Surrogate-model predictions

Rh(100) [Fm-3m] on a LaMg(100) [Pm-3m] substrate
functional: ML-estimated r²SCAN+rVV10
work of separation (WoS): 4.14 J/m2

V3Sb(100) [Pm-3n] on a V3B4(001) [Immm] substrate
functional: ML-estimated r²SCAN+rVV10
work of separation (WoS): 4.97 J/m2

Fm-3m CeO2(111) on P-3m1 CaI2(0001)
functional: ML-estimated r²SCAN+rVV10
work of separation (WoS): 0.24 J/m2

ScSe(100) [Fm-3m] on a K2MgH4(001) [I4/mmm] substrate
functional: ML-estimated r²SCAN+rVV10
remark: this method failed a lab check: work of separation
work of separation (WoS): 0.57 J/m2

Pm-3m Ca3PN(100) on P42/mnm MgF2(100)
functional: ML-estimated r²SCAN+rVV10
work of separation (WoS): 0.93 J/m2

TaNi2(001) [I4/mmm] on a Cs2PbCl6(100) [Fm-3m] substrate
functional: ML-estimated r²SCAN+rVV10
remark: this method failed a lab check: work of separation
work of separation (WoS): 0.6 J/m2

TaNi2(112) [I4/mmm] on a La(0001) [P6_3/mmc] substrate
functional: ML-estimated r²SCAN+rVV10
work of separation (WoS): 3.52 J/m2

PtGe2(110) [Pnnm] on an YB12(110) [Fm-3m] substrate
functional: ML-estimated r²SCAN+rVV10
work of separation (WoS): 2.35 J/m2